Calculated results with some random noise added

cubic GaP, Si on Ga's site next to interstitial H
functional: approximate HSE06
binding energy (positive if they attract) (Fermi level at mid-gap): 0.75 eV

β-Ga2O3, S on O's site next to a vacancy of Ga
functional: approximate HSE06
remark: S_O–v_Ga(+5) may not be converged; S_O–v_Ga can rearrange into a lower defect; S_O(+4) may not be converged; the host may rearrange around S_O(+4); v_Ga(+1) can rearrange into a lower defect; the host may rearrange around v_Ga(+1); v_Ga can rearrange into a lower defect
association energy for S_O(+4) + v_Ga(+1) → S_O–v_Ga(+5): 7.41 eV

InGaZnO4 in P2/m, Ga substituting for Zn next to a missing In atom, an ordered alloy
functional: approximate HSE06
remark: Ga_Zn–v_In(0) can rearrange into a lower defect; Ga_Zn–v_In can rearrange into a lower defect; the host may rearrange around v_In(0)
binding energy, neutral complex from neutral partners: 1.42 eV

bixbyite In2O3, 1NN complex of Zr on the In sublattice with the Sn_In substitutional defect
functional: approximate HSE06
binding energy (positive if they attract) (between neutral defects): -0.48 eV

rutile SnO2 in P42/mnm, Al in place of one Sn atom next to N replacing an O atom
functional: approximate HSE06
remark: the host may rearrange around Al_Sn–N_O(0)
binding energy of the neutral pair: 0.83 eV

monoclinic HfO2 in P21/c, Si on Hf's site next to W on Hf's site
functional: approximate HSE06
binding energy (positive if they attract) (Si_Hf(+1) + W_Hf(+2) → Si_Hf–W_Hf(+3)): -0.21 eV

Si-I, nearest-neighbour pair of C on the Si sublattice and an extra Ni atom between lattice sites
functional: approximate HSE06
charge-neutral pair binding energy: 0.26 eV

monoclinic ZrO2, one Al atom in place of a host Zr atom and C on the O sublattice on neighbouring sites
functional: approximate HSE06
charge-neutral pair binding energy: 2.99 eV

litharge-type SnO, nearest-neighbor pair of a Sn vacancy and In substituting for Sn
functional: approximate HSE06
binding energy with the Fermi level at mid-gap: -0.03 eV

4H-SiC, chlorine atom occupying a carbon site beside aluminum in place of one silicon atom
functional: approximate HSE06
association energy for Al_Si(-1) + Cl_C(-1) → Al_Si–Cl_C(-2): 0.34 eV

sphalerite-type CdTe, 1NN complex of a vacancy left by a missing Cd atom with one Ag atom in place of a host Cd atom
functional: approximate HSE06
remark: Ag_Cd–v_Cd can rearrange into a lower defect
neutral-state association energy: 0.19 eV

α-Al2O3, Ca_Al-Ca_Al complex
functional: approximate HSE06
charge-conserving binding energy for Ca_Al(-1) + Ca_Al(-1) → Ca_Al–Ca_Al(-2): -0.16 eV